Approximate values from a learned model (not simulated directly)

With ML-r2SCAN+D3, we obtain for a-Ge–Si–Se (15 at.% Ge, 23 at.% Si and 62 at.% Se) (remark: a learned potential made the glass) an estimated electronic gap not counting tail states of 2.06 eV.